Surrogate-model predictions

Calculations on a fluorite CaF2(110)/orthorhombic LaCrO3(100) junction with ML-r²SCAN+rVV10 yield a work of separation of 1.2 J m-2.
With ML-r²SCAN+rVV10, we obtain for a cubic Cu3Au(100)/hexagonal BaAg5(11-21) junction a work of separation of 2.3 J m-2.
With ML-r²SCAN+rVV10, we obtain for a B2 HoRh(110)/cubic SrF2(110) junction (remark: this method failed a lab check: work of separation) a work of separation of 0.8 J m-2.
With ML-r²SCAN+rVV10, we obtain for Pm-3m Ti3InN(100) on P4/mmm TaRu(110) a work of separation of 4.6 J m-2.
Calculations on a cubic CsH(100)/orthorhombic antiperovskite Sr3SiO(010) junction with ML-r²SCAN+rVV10 yield a work of separation of 0.6 J m-2.
With ML-r²SCAN+rVV10, we obtain for Sr(111) on BaWO4(101) (scheelite structure) (remark: this method failed a lab check: a work of adhesion's change between two substrates) a work of separation of 0.7 J m-2.
Calculations on a TiSi2(010) (Cmcm)/orthorhombic IrGe(001) junction with ML-r²SCAN+rVV10 yield a work of separation of 3.1 J m-2.
Calculations on a cubic LiZn(110)/bcc Na(110) junction with ML-r²SCAN+rVV10 yield a work of separation of 1 J m-2.
Calculations on a hexagonal MoS2(0001)/tetragonal CdAs2(110) junction with ML-r²SCAN+rVV10 yield a work of separation of 0.5 J m-2.
With ML-r²SCAN+rVV10, we obtain for a SnSe(100) (Pnma)/rhombohedral RbTmS2(10-14) junction a work of separation of 0.6 J m-2.
With ML-r²SCAN+rVV10, we obtain for a cubic CdS(111)B/cubic InAs(111)A junction a work of separation of 1.6 J m-2.
Calculations on a hexagonal Ti(10-10)/orthorhombic PdGe(101) junction with ML-r²SCAN+rVV10 yield a work of separation of 3.8 J m-2.
With ML-r²SCAN+rVV10, we obtain for a tetragonal Pd4S(110)/hexagonal NbN(10-12) junction a work of separation of 4 J m-2.
With ML-r²SCAN+rVV10, we obtain for a cubic MgPd(100)/α-Ti3AlC2(0001) junction a work of separation of 4.1 J m-2.
With ML-r²SCAN+rVV10, we obtain for a Na(110)/tungsten carbide-structured MoC(10−10) stack (remark: this method has passed no lab check, and failed one on pairs that react) a work of separation of 1.8 J m-2.
Calculations on a tetragonal Ga2AsP(100) [zincblende (110)]/hexagonal ZnO(11-20) junction with ML-r²SCAN+rVV10 yield a work of separation of 1.2 J m-2.